Estimated by a model fitted to DFT

crystal  symmetry  case  theory  remark  result
β-Si3N4  -  boron on the silicon site next to a strontium atom occupying a silicon site  surrogate HSE06  -  binding energy (positive if they attract) (B_Si(-1) + Sr_Si(0) → B_Si–Sr_Si(-1)) 1.27 eV
orthorhombic Si2N2O  -  In at a Si site paired with P replacing an O atom  surrogate HSE06  shallow levels aren't counted  transition level above valence band (+4/+3) 0.27 eV
monoclinic HfO2  -  Mg_Hf-Cr_i complex  surrogate HSE06  shallow levels aren't counted  -2/-3 thermodynamic level (from VBM) 5.48 eV
diamond-cubic Ge  -  N_Ge-C_i pair  surrogate HSE06  -  complex binding energy for total charge 0 2.71 eV
HfSiO4  I41/amd  interstitial Au diffusion, zircon-type, charge +3  ML-predicted HSE06  -  migration energy 1.02 eV
monoclinic ZrO2  P21/c  sulfur atom occupying an oxygen site beside carbon replacing an oxygen atom  surrogate HSE06  shallow levels aren't counted  energy of the 0/-2 transition above the valence band top 3.6 eV
BeO  P63mc  migration of interstitial Pt, wurtzite, charge 0  ML-predicted HSE06  -  kinetic barrier to long-range diffusion 1.05 eV
InGaZnO4  P2/m  hydrogen interstitial beside a barium atom occupying a zinc site, an ordered alloy  ML-HSE06  -  binding energy with the Fermi level at the conduction band's bottom 0.31 eV
α-quartz SiO2  P3221  1NN complex of an interstitial F atom with an extra O atom between lattice sites  ML-HSE06  -  energy lowering upon pairing, F_i(-1) + O_i(0) → F_i–O_i(-1) 0.91 eV
alpha-Al2O3  R-3c  substitutional Sn on the Al sublattice beside C substituting for O  surrogate HSE06  -  complex binding energy for total charge -3 0.07 eV
Hf0.5Zr0.5O2 in hafnia's polar orthorhombic form, with Hf and Zr in alternate (001) planes  -  La replacing a Hf atom next to substitutional Mn on the Hf sublattice  estimated HSE06  -  reaction energy gain for La_Hf(-1) + Mn_Hf(-2) → La_Hf–Mn_Hf(-3) -0.14 eV
wurtzite AlN  -  Fe on Al's site next to Nb on Al's site  surrogate HSE06  -  reaction energy gain for Fe_Al(-1) + Nb_Al(0) → Fe_Al–Nb_Al(-1) 0.53 eV
zinc-blende GaAs  -  interstitial Fe next to interstitial H  ML-predicted HSE06  -  energy released by the reaction Fe_i(+1) + H_i(+1) → Fe_i–H_i(+2) -0.17 eV
wurtzite ZnO  P63mc  interstitial H next to interstitial vanadium (V, which isn't a vacancy)  ML-HSE06  -  E_bind for EF = Ev + Eg/2 (> 0 is attractive) -0.79 eV
h-BN  -  I on N's site next to interstitial Co  ML-HSE06  -  pair binding energy for a Fermi level at the conduction band's bottom 1.27 eV
zinc-blende ZnTe  -  C on the Te sublattice and the Al_Zn substitutional defect side by side  ML-estimated HSE06  -  charge-conserving binding energy for Al_Zn(+1) + C_Te(-2) → Al_Zn–C_Te(-1) 1.03 eV
zinc-blende SiGe  -  Sn at a Ge site paired with interstitial Li, an ordered alloy  estimated HSE06  -  equilibrium binding energy at the valence band's top 0.09 eV
rock-salt MgO  -  1NN complex of substitutional Ge on the Mg site with Li at a site normally held by Mg  ML-estimated HSE06  -  binding energy of the pair in charge state -2 -0.23 eV
3C-SiC  -  B on C's site next to interstitial F  ML-HSE06  shallow levels aren't counted  0/-1 level relative to the VBM 1.94 eV
C  Fd-3m  Y_i in charge state +1, diamond-cubic  ML-predicted HSE06  -  migration enthalpy 3.29 eV
wurtzite GaN  -  Nb substituting for Ga next to the Si_Ga substitutional defect  surrogate HSE06  shallow levels aren't counted  thermodynamic +2/+1 level above the valence band 2.21 eV
SnO  P4/nmm  Fe atom at an interstitial site with charge +2, tetragonal  ML-HSE06  -  long-range migration barrier 0.68 eV
β-Ga2O3  C2/m  substitutional P on the O site directly beside one Fe atom in an interstitial position  ML-estimated HSE06  shallow levels aren't counted  energy of the +2/+1 transition above the valence band top 1.91 eV
diamond cubic Si  -  extra Cl atom between lattice sites and the Zn-on-Si substitution side by side  ML-HSE06  -  binding energy (positive if they attract) (Zn_Si(-1) + Cl_i(+1) → Zn_Si–Cl_i(0)) 1.36 eV
bixbyite Sc2O3  -  I atom occupying an O site beside a C atom occupying a Sc site  estimated HSE06  -  energy gain upon C_Sc(-1) + I_O(+1) → C_Sc–I_O(0) 2.32 eV
fluorite CeO2  -  O-on-Ce substitution paired with substitutional F on the O site at nearest-neighbour distance  ML-estimated HSE06  shallow levels aren't counted  transition level above valence band (+1/-1) 2.41 eV
2H-MoS2  P63/mmc  first-neighbour pair formed by one Ni atom in an interstitial position and interstitial S  ML-estimated HSE06  -  stabilization energy of the pair in Ni_i(0) + S_i(0) → Ni_i–S_i(0) 0.48 eV
cubic InP  F-43m  Ga-on-P substitution in the first coordination shell of As on the In sublattice  ML-estimated HSE06  -  binding energy (positive if they attract) (As_In(+1) + Ga_P(0) → As_In–Ga_P(+1)) 1.45 eV
2H-WSe2  -  1NN complex of Ag occupying one W site with C substituting for W  ML-estimated HSE06  -  binding energy (positive if they attract) (Ag_W(0) + C_W(0) → Ag_W–C_W(0)) 0.9 eV
zinc-blende GaSb  F-43m  Sn at a Ga site beside Mo on the Ga site  ML-estimated HSE06  -  binding energy (positive if they attract) (Mo_Ga(-1) + Sn_Ga(+1) → Mo_Ga–Sn_Ga(0)) 0.25 eV
ZrN  Fm-3m  Ga on the Zr site paired with a Zr vacancy, rock-salt  surrogate r2SCAN  -  migration barrier 3.81 eV
zinc-blende AlAs  -  sulfur replacing an arsenic atom next to a lithium interstitial  ML-estimated HSE06  -  pair binding energy for a Fermi level at the valence band's top -0.49 eV